ML estimates for possibly hypothetical materials (not simulated directly).

Calculations on Tl2SnSb2S6 (P-3) with ML-r2SCAN+rVV10 and r2SCAN yield a h⁺ polaron binding energy of 47 meV.

With ML-r²SCAN, we obtain for orthorhombic Ca₂SnSe₄ (Pnma) a h⁺ polaron binding energy of 62 meV.

With ML-r2SCAN+rVV10 and r2SCAN, we obtain for tetragonal ordered CuIn₀.₅Ga₀.₅Te₂ (I4̄) a h⁺ polaron binding energy of 4 meV.

Calculations on triclinic Te₃SO₈ (P1̄) with ML-r2SCAN+rVV10 and r2SCAN yield a h⁺ polaron binding energy of 252 meV.